Estimates for ideal, clean interfaces

## hexagonal BN(0001)/RbF(100)
ML-r²SCAN+rVV10 results
work of separation per unit area: 0.26 J/m^2

## Pm-3n Nb3Ge(110) on Pm-3m LaZn(110)
ML-r²SCAN+rVV10 results
work of separation per unit area: 3 J/m^2